Estimates, from a fitted model

# ML-estimated characteristic Debye temperature [kelvins]; ML-estimated highest zone-centre phonon frequency [cm-1]; ML-estimated mean atomic volume [Å³]; ML-estimated ΔH_f [eV/atom]
Bi0.504Sb0.336Ir0.9Se, 271 240 20 -0.45
Mo<sub>0.97</sub>Fe<sub>0.03</sub>, 452 270 15.4 0.00
La2Cu3Al5, 398 340 18.9 -0.44
Ir<sub>2</sub>In, 245 220 16.1 -0.06
PdAl<sub>2</sub>, 356 300 16.7 -0.65
PdZnEr, 221 200 19.2 -0.76
PdNb<sub>3</sub>S<sub>6</sub>, 289 430 18.0 -1.13
Sn<sub>5</sub>In<sub>4</sub>K<sub>5</sub>, 179 190 35 -0.28
Fe<sub>1.02</sub>Rh<sub>0.98</sub>, 349 210 13.4 -0.18
Bi<sub>2</sub>BeCaO<sub>5</sub>, 298 900 14.3 -2.08
Sn<sub>3</sub>Ga, 190 150 25 -0.06
CoCrKF<sub>6</sub>, 370 600 13.7 -2.81
Lu<sub>0.85</sub>Yb<sub>0.15</sub>, 153 130 32 -0.05
Pb<sub>2</sub>Rb<sub>5</sub>O<sub>6</sub>, 194 530 22 -1.40
CoGa<sub>4</sub>Tm, 340 280 16.6 -0.48
LaP<sub>2</sub>Ir<sub>3</sub>, 299 420 16.5 -0.90